Formula; Method; Remark; Result
β-Al₀.₇₅Ga₁.₂₅O₃/β-AlGaO₃ heterojunction grown on β-Ga₂O₃(010); an ML model of a dielectric-dependent hybrid + SOC; this method failed a lab check; Ev(β-Al₀.₇₅Ga₁.₂₅O₃) - Ev(β-AlGaO₃) 0.0 eV
PbTiO3/LaGaO3 on CaZrO3(001); an ML model of a dielectric-dependent hybrid + SOC; this method failed a lab check; Ev(PbTiO₃) - Ev(LaGaO₃) 1.2 eV
KNbO₃/La₀.₅Bi₀.₅Al₀.₂₅In₀.₇₅O₃ heterojunction grown on CaZrO₃(001); an ML model of a dielectric-dependent hybrid + SOC; this method failed a lab check; Ev(KNbO₃) - Ev(La₀.₅Bi₀.₅Al₀.₂₅In₀.₇₅O₃) -0.6 eV
SrZrO₃/La₀.₅Bi₀.₅Al₀.₂₅Sc₀.₇₅O₃ heterojunction grown on BaSnO₃(001); an ML model of a dielectric-dependent hybrid + SOC; this method failed a lab check; Ev(SrZrO₃) - Ev(La₀.₅Bi₀.₅Al₀.₂₅Sc₀.₇₅O₃) -1.1 eV
PbTiO3/KTa0.75Nb0.25O3 on Na0.5Ag0.5SbO3(001); an ML model of a dielectric-dependent hybrid + SOC; this method failed a lab check; Ev(PbTiO₃) - Ev(KTa₀.₇₅Nb₀.₂₅O₃) 1.3 eV
YLuO₃/LaAl₀.₂₅Sc₀.₇₅O₃ heterojunction grown on LaGa₀.₅Y₀.₅O₃(001); an ML model of a dielectric-dependent hybrid + SOC; this method failed a lab check; Ev(YLuO₃) - Ev(LaAl₀.₂₅Sc₀.₇₅O₃) 0.3 eV
β-Al₀.₅In₀.₂₅Ga₁.₂₅O₃/β-Al₀.₅Ga₁.₅O₃ heterojunction grown on β-Al₀.₅In₀.₂₅Ga₁.₂₅O₃(010); an ML model of a dielectric-dependent hybrid + SOC; this method failed a lab check; Ev(β-Al₀.₅In₀.₂₅Ga₁.₂₅O₃) - Ev(β-Al₀.₅Ga₁.₅O₃) 0.0 eV
β-Al₁.₂₅In₀.₂₅Ga₀.₅O₃/β-Al₁.₅In₀.₂₅Ga₀.₂₅O₃ heterojunction grown on β-In₀.₂₅Ga₁.₇₅O₃(2̄01); an ML model of a dielectric-dependent hybrid + SOC; this method failed a lab check; Ev(β-Al₁.₂₅In₀.₂₅Ga₀.₅O₃) - Ev(β-Al₁.₅In₀.₂₅Ga₀.₂₅O₃) 0.1 eV